Estimates, from a fitted model

For each compound: ML-estimated energy gap [eV]; ML-estimated coefficient of thermal conductivity [W m⁻¹ K⁻¹]; ML-estimated average volume per atom [Å³]; ML-estimated highest phonon frequency [cm⁻¹]; ML-estimated bulk modulus B [GPa]
silver copper tantalum selenide Ag₂CuTaSe₄ 2.2 1.35 25.9 269 25
cesium lutetium platinum sulfide CsLuPtS₃ 1.8 1.36 26.1 354 38
Cs₄I₆Sn (R3̄c) 3.1 0.315 49.6 111 9
As₁.₉₅P₀.₀₅S₃ 2.5 1.63 24.0 435 14
Rb₃GdSi₂O₇ 5.5 1.47 16.94 972 65
Bi₁.₃Sb₀.₇Te₃ (R3̄m) 0.15 1.24 33.0 147 37
Sc₂CSe₂O₁₀ 5.0 2.69 13.70 1328 50
potassium sodium zirconium antimonide K₀.₀₅Na₁.₉₅ZrSb₂ 0.52 1.61 28.9 239 30
Bi₄NaO₁₂Ta₃ 3.4 1.24 13.83 833 100
Y₀.₉HfFe₀.₁AgS₄ (Imma) 1.7 1.34 22.8 362 74
Na₀.₆K₀.₄PPdS₄ 1.9 1.59 24.2 613 18
CuIn₀.₂₇Ga₀.₇₃S₁.₉₅Se₀.₀₅ (I4̄2d) 2.1 3.19 19.53 370 80
Sr₃Ti₂(GeO₄)₃ 3.3 2.39 12.90 847 110
HfS₁.₈₂Te₀.₁₈ 1.1 3.58 23.5 338 39
potassium lutetium cadmium telluride KLuCdTe₃ 1.8 0.83 33.6 168 22
Zn₂SnGe₀.₇₅Si₀.₂₅P₄ 1.9 8.6 21.1 439 78
Cs2LiBiP2S8 2.1 0.52 27.2 618 19
Mn₂As₃F 1.0 4.58 17.79 307 48
H₂O₀.₂₅S₀.₇₅ 4.9 2.09 12.88 3386 9
Cs4V21S25 0.39 2.17 18.93 403 55
SnSbN₀.₂B₀.₈S₄ (P2₁) 2.1 1.03 23.2 854 22
lithium zinc calcium nitride LiZn₀.₉₂Ca₀.₀₈N 2.1 6.5 10.10 591 110
TaAg3Se4 (P-43m) 2.3 1.04 27.7 258 22
strontium calcium iron oxide Sr₂Ca₂Fe₄O₁₀ 1.9 4.46 12.55 696 130